{"formula": "interface between MoSc and amorphous SiO2", "xc": "ML-r2SCAN", "remark": "a learned potential made the glass", "work of separation with slabs frozen at the interface geometry [J/m²]": 3.2}
{"formula": "HfCa on amorphous ZrO2", "xc": "ML-r2SCAN", "remark": "a learned potential made the glass", "work of separation with slabs frozen at the interface geometry [J/m²]": 3.5}
{"formula": "InCu on amorphous Al2O3", "xc": "ML-r2SCAN", "remark": "a learned potential made the glass", "work of separation with slabs frozen at the interface geometry [J/m²]": 0.4}
{"formula": "interface between WRh and amorphous ZrO2", "xc": "ML-r2SCAN", "remark": "a learned potential made the glass", "work of separation with slabs frozen at the interface geometry [J/m²]": 2.5}
{"formula": "interface between AuBa and amorphous Al2O3, with 7 interfacial O atoms per nm²", "xc": "ML-r2SCAN", "remark": "a learned potential made the glass", "work of separation with slabs frozen at the interface geometry [J/m²]": 2.4}
{"formula": "interface between crystalline NiSbC2 and amorphous Al2O3", "xc": "ML-r2SCAN", "remark": "a learned potential made the glass", "work of separation with slabs frozen at the interface geometry [J/m²]": 0.7}
{"formula": "BaSi3 on amorphous SiO2", "xc": "ML-r2SCAN", "remark": "a learned potential made the glass", "work of separation with slabs frozen at the interface geometry [J/m²]": 1.2}
{"formula": "interface between crystalline Hf3ZrC4 and amorphous HfSiO4, with 7 interfacial O atoms per nm²", "xc": "ML-r2SCAN", "remark": "a learned potential made the glass", "work of separation with slabs frozen at the interface geometry [J/m²]": 1.4}
{"formula": "interface between Al3Si and amorphous Al2O3", "xc": "ML-r2SCAN", "remark": "a learned potential made the glass", "work of separation with slabs frozen at the interface geometry [J/m²]": 1.8}
{"formula": "interface between Sr3V and amorphous Al2O3", "xc": "ML-r2SCAN", "remark": "a learned potential made the glass", "work of separation with slabs frozen at the interface geometry [J/m²]": 2.7}
{"formula": "interface between IrRe and amorphous SiO2", "xc": "ML-r2SCAN", "remark": "a learned potential made the glass", "work of separation with slabs frozen at the interface geometry [J/m²]": 0.8}
{"formula": "interface between SrTl and amorphous HfSiO4", "xc": "ML-r2SCAN", "remark": "a learned potential made the glass", "work of separation with slabs frozen at the interface geometry [J/m²]": 1.9}
{"formula": "interface between Ga3La and amorphous HfO2", "xc": "ML-r2SCAN", "remark": "a learned potential made the glass", "work of separation with slabs frozen at the interface geometry [J/m²]": 2.0}
{"formula": "crystalline Lu on amorphous HfO2", "xc": "ML-r2SCAN", "remark": "a learned potential made the glass", "work of separation with slabs frozen at the interface geometry [J/m²]": 4.7}
{"formula": "interface between crystalline NbAlC2 and amorphous Al2O3, with 2 interfacial O atoms per nm²", "xc": "ML-r2SCAN", "remark": "a learned potential made the glass", "work of separation with slabs frozen at the interface geometry [J/m²]": 2.8}
{"formula": "HfPd on amorphous HfSiO4", "xc": "ML-r2SCAN", "remark": "a learned potential made the glass", "work of separation with slabs frozen at the interface geometry [J/m²]": 2.2}